Surrogate-model predictions

Task: estimate the ML-r²SCAN+rVV10 result for a film of cubic LaCd(100) on chalcopyrite CaGeN2(001) (remark: this method failed a lab check: work of separation).
Answer: work of separation 3.1 J m⁻²

Task: estimate the ML-r²SCAN+rVV10 result for the calcium(001)–Pd-terminated PdCoO2(0001) interface (remark: this method has passed no lab check, and failed one on pairs that react).
Answer: work of separation 3.5 J m⁻²

Task: estimate the ML-r²SCAN+rVV10 result for a film of tetragonal hafnium dihydride (101) on orthorhombic rubidium pentasulfide (001) (remark: this method failed a lab check: work of separation).
Answer: work of separation 1.7 J m⁻²

Task: estimate the ML-r²SCAN+rVV10 result for a film of tetragonal Nb5Ge3(211) on tetragonal ditantalum silicide (101).
Answer: work of separation 3.5 J m⁻²

Task: estimate the ML-r²SCAN+rVV10 result for a film of rhombohedral Y6WO12(11-20) on tetragonal Ba2ZrO4(001).
Answer: work of separation 1.1 J m⁻²

Task: estimate the ML-r²SCAN+rVV10 result for a film of monoclinic tantalum diantimonide (20-1) on orthorhombic phosphorus pentoxide (100) (remark: this method failed a lab check: work of separation).
Answer: work of separation 0.1 J m⁻²

Q: What does ML-r²SCAN+rVV10 give for a film of tetragonal titanium hydride (112) on rock-salt sodium iodide (100) (remark: this method failed a lab check: work of separation)?
A: The work of separation is 0.5 J m⁻².

Q: What does ML-r²SCAN+rVV10 give for a film of α2-Ti3Al(10-10) on titanium disilicide (010) (Cmcm)?
A: The work of separation is 4 J m⁻².

Q: What does ML-r²SCAN+rVV10 give for a film of orthorhombic SRO(010) on cubic potassium zinc fluoride (100) (remark: this method failed a lab check: work of separation)?
A: The work of separation is 2.2 J m⁻².

Task: estimate the ML-r²SCAN+rVV10 result for a film of trigonal Zr5Te6(10-10) on α-MoGe2(001).
Answer: work of separation 2.2 J m⁻²

Task: estimate the ML-r²SCAN+rVV10 result for P63/mmc V2AlC(0001) on Fdd2 Au2O3(110) (remark: this method failed a lab check: work of separation).
Answer: work of separation 6.6 J m⁻²

Task: estimate the ML-r²SCAN+rVV10 result for a film of hexagonal Ta4AlC3(0001) on L21 Co2FeAl(111).
Answer: work of separation 4.8 J m⁻²